Surrogate-model predictions for known or invented materials (not simulated directly).

Ca1 Nb2 O6 (space group P3̄1m) by ML-G0W0 with spin-orbit coupling => predicted energy gap 5.60 eV
1L BiOBr contacted by MoSi₂(110) by ML-r²SCAN+rVV10 => unrelaxed work of separation W_sep 0.51 J/m2